Rough figures, taken from calculations and perturbed at random

## GaAs, interstitial Ru atom in charge state +2, zinc-blende
approximate r2SCAN results
remark: At the highest saddle the closed shell isn't the lowest electronic state; If the spin changes on the way, to 2 unpaired electrons, the barrier in r2SCAN in the smaller cell could be as low as 1.29 eV; If the spin changes on the way, to 4 unpaired electrons, the barrier in r2SCAN in the smaller cell could be as low as 1.36 eV
activation energy for migration (in all three dimensions): 1.49 eV

## Ga2O3 in C2/m, Y_Ga with a neighbouring V_Ga, q = -3, β-phase
approximate r2SCAN results
remark: r2SCAN's barrier changed by +0.34 eV from the smaller supercell to the larger, so it may not be converged in the cell's size; In r2SCAN a form with the empty site further from the guest, or the host further rearranged, lies up to 0.2 eV below the lowest compact form
diffusion barrier (along [0 1 0]): 2.06 eV

## TiC in Fm-3m, Zr on Ti moving with a neighbouring V_Ti, rock-salt
approximate r2SCAN results
remark: The C atoms round a vacancy of Ti can bond to each other in many ways, of which a search meets only some
migration enthalpy (in all three dimensions): 5.15 eV

## rutile SnO2, +2 state of the interstitial Cu atom, unpaired electrons: 1
approximate r2SCAN results
migration barrier (along [0 0 1]): 0.33 eV

## CdTe in F-43m, Ca hopping via vacancies, zinc-blende, on Cd's site, paired with a vacancy of Cd, charge -2
approximate HSE06 results
long-range migration barrier (in all three dimensions): 1.36 eV

## bcc Mo, Mo-site Ti with an adjacent Mo vacancy
approximate r2SCAN results
kinetic barrier to long-range diffusion (in all three dimensions): 1.68 eV

## MgO, B in interstitial configuration in the -1 charge state, rock-salt, unpaired electrons: 2
approximate HSE06 results
long-range migration barrier (in all three dimensions): 3.18 eV

## Si2N2O, +2 state of mobile interstitial Zr, orthorhombic, unpaired electrons: 2
approximate r2SCAN results
kinetic barrier to long-range diffusion (along [0 0 1]): 1.18 eV

## Ti, diffusing O interstitials, hcp
approximate r2SCAN results
migration enthalpy (in all three dimensions): 1.95 eV

## rhombohedral lithium metatantalate, interstitial vanadium diffusion, q = +5
approximate HSE06 results
remark: The lowest form's or the saddle's largest moves, in the smaller cell and then in HSE06, add up to over 0.8 Å, so HSE06's value is less sure
migration barrier in all three dimensions: 3.2 eV

## bulk 2H-MoS2, interstitially diffusing La in the +3 charge state
approximate HSE06 results
remark: r2SCAN's barrier changed by -0.38 eV from the smaller supercell to the larger, so it may not be converged in the cell's size
migration barrier (within the (0 0 1) plane): 1.76 eV

## ZnSe in F-43m, Si_Zn–V_Zn complex, q = 0, zinc-blende
approximate HSE06 results
diffusion barrier (in all three dimensions): 2.07 eV

## Y3Al5O12 in Ia-3d, Co migration by the interstitial mechanism, garnet, charge +3, unpaired electrons: 4
approximate r2SCAN results
diffusion barrier (in all three dimensions): 1.09 eV

## GaSb in F-43m, migration of interstitial nitrogen, zinc-blende, charge 0, unpaired electrons: 1
approximate r2SCAN results
remark: The search reached its limit of time before it had tried every likely hop, so a lower path is likelier than usual; The final single points moved r2SCAN's barrier by +0.23 eV, so it depends on the k-points, or on which electronic state a run finds
migration barrier (in all three dimensions): 0.52 eV

## HfO2 in P21/c, Si_Hf-V_Hf pair in the -4 charge state, monoclinic
approximate r2SCAN results
energy barrier for diffusion (excluding formation) (along [1 -1 -1]): 5.1 eV